Predictions of a model fitted to DFT:

| formula | space group | system | theory | result |
|---|---|---|---|---|
| (123)-oriented ZrN surface | Immm | - | ML-r²SCAN | oxygen adsorption energy calculated with the r²SCAN functional -1.48 eV |
| LiPr2Pt2 | P4/mbm | (110) surface | ML-RPBE | energy of hydrogen adsorption with the revised Perdew–Burke–Ernzerhof (RPBE) functional -0.44 eV |
| (201)-oriented Lu2Ag2Sr surface | P4/mbm | - | an ML model of the study of adsorption in HSE06 (starting from r²SCAN's structures) | hydrogen adsorption energy calculated with the HSE06 hybrid functional -0.95 eV |
| (110)-oriented ThTe2 surface | Pnma | - | ML-r²SCAN | ΔE_CO* (r2SCAN) -0.71 eV |
| (110)-oriented CrSiSbO6 surface | P4_2nm | - | an ML model of the study of adsorption in HSE06+D4 (starting from r²SCAN's structures) | E_ads of OH (HSE06+D4) -0.01 eV |
| (211)-oriented Y5In2Ge surface | I4/mcm | - | ML-r²SCAN | hydrogen adsorption energy calculated with the r²SCAN functional -1.28 eV |
| SrSb3 | P63/mmc | (10-10) surface | an ML model of the study of adsorption in HSE06 (starting from r²SCAN's structures) | hydrogen adsorption energy calculated with the HSE06 hybrid functional 0.35 eV |
| (331)-oriented Cu2MnAl-type Ti2FeGa surface | - | - | ML-r²SCAN | oxygen adsorption energy calculated with the r²SCAN functional -2.85 eV |